Neural-network predictions for possibly hypothetical materials:

At the ML-r²SCAN+rVV10, averaged at 300 K level, HgCdSbBr (Pmma) shows an average hole effective mass of 0.4 m_e.